About these data: all values are estimated by a machine-learned model of the named method and are neither calculated nor measured. Some random noise has been added.

In this work, the interface segregation energy for a single Be atom replacing Si where PtTe2 meets Si (110) (remark: an idealized interface) at the surrogate DFT (r2SCAN) level is -2.4 eV.
Turning to an Ag–Zn defect pair (Ag(Ga)–Zn(i)) in wurtzite GaN, the surrogate hybrid DFT (HSE06) binding energy (positive if they attract) (between neutral defects) amounts to about 4.80 eV.
The surrogate hybrid DFT (HSE06) value of the cluster binding energy (isolated neutral vacancy and dopants minus the neutral cluster) for a dopant-vacancy complex of composition GaInV in diamond-cubic Ge (Fd-3m) is about 1.6 eV.
Q: What is the surrogate hybrid DFT (HSE06) pair binding energy (energy cost of separating the pair) for neutral pair from neutral constituents for Cl on Si's site next to Ni on Si's site in diamond cubic Si (Fd-3m)? A: 2.1 eV.
For the vacancy-dopant cluster S2B2V in diamond cubic Si (Fd-3m), surrogate hybrid DFT (HSE06) gives the cluster binding energy (isolated neutral vacancy and dopants minus the neutral cluster) as 7.2 eV.
Property: relaxed separation work; system: Ru (0001) bonded to BaSO4 (100) with Mg at an areal density of 13.0 nm^-2 in between (remark: this method failed a lab check: a work of adhesion's change between two substrates); surrogate r2SCAN+rVV10 value: 0.84 J/m2.
Result for a monovacancy with two In substituted in its first shell in diamond cubic Si (Fd-3m) with Mn at an interstitial site attached (remark: all defects neutral), surrogate hybrid DFT (HSE06) level, binding energy of the added interstitial: about 2.27 eV.
